ThAsP13Ru4 (space group P21/c); ML-r2SCAN meta-GGA; effective mass (holes) 0.7 m₀
Ca2PrSbO6 (space group Pc); ML-r2SCAN meta-GGA; effective mass (holes) 5 m₀